Machine-learning estimates, not calculations

[ML-predicted r2SCAN] SiC in F-43m, Ni migration by the interstitial mechanism, 3C, charge +2: rate-limiting migration barrier = 2.84 eV
[ML-HSE06] rock-salt MgO, Br on interstitial sites, q = +3: migration barrier = 1.54 eV